| Formula | Theory | Remark | E_c − E_F at the interface [eV] |
|---|---|---|---|
| YGa6 contact on O-terminated diamond(111) | ML-r2SCAN with HSE06 band edges | this method failed a lab check | 4.39 |
| Ti2Pd3 contact on InAlAs2(001) | ML-r2SCAN with HSE06 band edges | this method failed a lab check | 0.54 |
| C49-TiSi2 contact on N-terminated diamond(110) | ML-r2SCAN with HSE06 band edges | this method failed a lab check | 2.72 |
| ScZn on Ge(110) | ML-r2SCAN with HSE06 band edges | this method failed a lab check | 0.43 |
| TaRh3 contact on N-terminated diamond(001) | ML-r2SCAN with HSE06 band edges | this method failed a lab check | 3.25 |
| Mo3Ge contact on H-terminated diamond(001) | ML-r2SCAN with HSE06 band edges | this method failed a lab check | 4.91 |
| vanadium aluminum carbide contact on α-Ga2O3(11-20) | ML-r2SCAN with HSE06 band edges | this method failed a lab check | 0.17 |
| MoRh3 on In2AsP(001) | ML-r2SCAN with HSE06 band edges | this method failed a lab check | 0.06 |
| Zr3Ir on diamond(111) | ML-r2SCAN with HSE06 band edges | this method failed a lab check | 4.04 |
| ZrIr2 contact on In2AsP(110) | ML-r2SCAN with HSE06 band edges | this method failed a lab check | -0.15 |
| Hf2Ga3 contact on indium phosphide (001) | ML-r2SCAN with HSE06 band edges | this method failed a lab check | 0.36 |
| gadolinium disilicide contact on zinc oxide (10-10) | ML-r2SCAN with HSE06 band edges | this method failed a lab check; 4f levels left out | -0.29 |
| VRh on GaP(110) | ML-r2SCAN with HSE06 band edges | this method failed a lab check | 1.20 |
| Ca on c-BN(001) | ML-r2SCAN with HSE06 band edges | this method failed a lab check | 3.33 |
| Fe3Ge contact on zinc oxide (000-1) | ML-r2SCAN with HSE06 band edges | this method failed a lab check | -0.06 |
| ErAu contact on gallium arsenide (001) | ML-r2SCAN with HSE06 band edges | this method failed a lab check; 4f levels left out | 0.25 |
| PtSn contact on gallium nitride (0001) | ML-r2SCAN with HSE06 band edges | this method failed a lab check | 1.12 |
| RhSn2 contact on SiGe(001) | ML-r2SCAN with HSE06 band edges | this method failed a lab check | 0.79 |
| NbB2 on c-BN(110) | ML-r2SCAN with HSE06 band edges | this method failed a lab check | 2.99 |
| ScNi2 contact on zinc sulfide (001) | ML-r2SCAN with HSE06 band edges | this method failed a lab check | 0.88 |
| CoP on Ga2AsP(001) | ML-r2SCAN with HSE06 band edges | this method failed a lab check | 1.14 |
| vanadium nitride contact on zinc oxide (10-10) | ML-r2SCAN with HSE06 band edges | this method failed a lab check | -0.07 |
| Ru2P on AlN(000-1) | ML-r2SCAN with HSE06 band edges | this method failed a lab check | 2.57 |
| Ni2In3 contact on Ga2AsSb(001) | ML-r2SCAN with HSE06 band edges | this method failed a lab check | 0.15 |